Estimated by a model fitted to DFT

P63/mcm Y5Ge3(0001) on Fm-3m Ag(111) | estimated r2SCAN+rVV10 | work of separation W_sep 1.8 J m⁻²